ML-r2SCAN with HSE06 band edges predicts that a Be-on-Se substitution in Ga2GeSe (space group No. 122) (at the allowed chemical potentials that minimize its formation energy) (remark: further charges may be stable) has a formation energy with Fermi level in mid gap of 2.0 eV.

ML-DFT-r2SCAN gives a Bi3Zr gate electrode on amorphous SiO2 (remark: a learned potential made the glass; this method failed a lab check) an effective work function of 4.1 eV.

ML-r2SCAN+rVV10 with HSE06 band edges predicts that a film of Cu(001) on LaGaO3(120) has an electron barrier of 2.3 eV.

ML-r2SCAN+rVV10 predicts that ML InSe in contact with Zn(0001) has a unrelaxed work of separation of 0.3 J/m².

ML-DFT-HSE06 predicts that amorphous Ge40S39Se21 (remark: a learned potential made the glass) has a predicted gap without tail states of 2.4 eV.

ML-r2SCAN+rVV10 predicts that La(111) on NbB(111) (CrB structure) (remark: this method failed a lab check) has a work of separation of 3.0 J/m².

ML-DFT-r2SCAN predicts that a Pd3Ga gate electrode on amorphous ZrO2 (remark: a learned potential made the glass) has a unrelaxed work of separation of 1.0 J/m².

ML-r2SCAN+rVV10 gives ML TiS3 in contact with V(110) a unrelaxed work of separation of 6.5 J/m².